Estimated by a model fitted to DFT

AlB2-type YSi2(11-20)/CrSb(10-10) by estimated r2SCAN+rVV10 -> work per unit area to separate the interface into two free surfaces 1.27 J/m²
Re(0001)/TaN-ended TaN(0001) (ε-TaN type) by estimated r2SCAN+rVV10 (remark: this method has passed no lab check, and failed one on pairs that react) -> reversible work per unit area to separate the interface into two free surfaces 3.42 J/m²
Zr5Al3C(10-10)/YGe(001) by estimated r2SCAN+rVV10 -> work per unit area to separate the interface into two free surfaces 2.08 J/m²
Co(0001)/rock salt-structured LiCl(001) by estimated r2SCAN+rVV10 (remark: this method failed a lab check: a work of adhesion's change between two substrates) -> reversible work per unit area to separate the interface into two free surfaces 0.4 J/m²
Al(111) on Al-ended Ti3AlC2(0001) (312 MAX structure) by estimated r2SCAN+rVV10 (remark: this method has passed no lab check, and failed one on pairs that react) -> reversible work per unit area to separate the interface into two free surfaces 2.15 J/m²
triclinic HfZrO4(110) [baddeleyite (110)]/BaAl2Te4(100) by estimated r2SCAN+rVV10 -> work per unit area to separate the interface into two free surfaces 0.36 J/m²
F-43m CuCl(100) on Fm-3m LaN(100) by estimated r2SCAN+rVV10 -> work per unit area to separate the interface into two free surfaces 1.46 J/m²
Pm-3m VTc(100) on I4/mmm ZrAl3(001) by estimated r2SCAN+rVV10 -> work per unit area to separate the interface into two free surfaces 4.77 J/m²